These calculated values have been blurred a little, so none is exact

wurtzite GaN in P63mc, C on the N sublattice and the Mg-on-Ga substitution on neighbouring sites | approximate HSE06 | binding energy with pair and constituents neutral: 0.96 eV
silicon, extra Ni atom between lattice sites paired with N occupying one Si site at nearest-neighbour distance | approximate HSE06 (remark: the host may rearrange around N_Si–Ni_i(0)) | neutral complex dissociation energy: 0.54 eV
monoclinic HfO2, lithium interstitial | approximate HSE06 (remark: some electrons of Li_i(-1) may be the host's own) | position of the +1/-1 level above the VBM: 5.73 eV
ZrO2, Ti substituting Zr and migrating via a Zr vacancy carrying total charge -4, monoclinic | approximate r2SCAN | migration barrier (along [0 0 1]): 2.51 eV